ML estimates for real and hypothetical materials.

With ML-RPBE, we obtain for the (0001) surface of Sr3Hf2N4 [P-3m1] a RPBE Ead(CO) of -0.83 eV.
With ML-r²SCAN, we obtain for Y3Fe4Ge3Ir6 [P6/mmm] a ħω_p of 2.36 eV.
With ML-r²SCAN, we obtain for IrAgNi4Cu14Zr4 [P4/mmm] an enthalpy of formation of -0.19 eV/atom.
Calculations on the interface of β-Al0.5In0.5GaO3 with β-Al0.5Ga1.5O3, strained to β-Al0.75Ga1.25O3 (001) with an ML model of a dielectric-dependent hybrid + spin-orbit coupling (remark: this method failed a lab check) yield a conduction-band offset (β-Al0.5Ga1.5O3 minus β-Al0.5In0.5GaO3) of 0.53 eV.